Estimates, from a fitted model

# ML-estimated average atomic volume [Å³ per atom]
ThS$_2$MoO$_9$ (I4$_1$/a, No. 88) is 13.74
BBa$_2$Cl$_{17}$Th$_6$ is 27.9
UAs$_2$O$_9$ is 15.33
Rb2UPd3Rh6 is 18.45
Ba3Fe6O17UW is 13.56
ThCdW$_3$O$_{12}$ is 13.77